ErScO$_{3}$ in Pnma, No. 62; ML-DFT (PBEsol); low-frequency dielectric constant 28.2
CsScTe$_{2}$ in R-3m, No. 166, Sc-site vacancy (V$_{\mathrm{Sc}}$); ML-r²SCAN with HSE06 band edges (remark: further charges may be stable); (-1/0) defect level above the top of the valence band 0.26 eV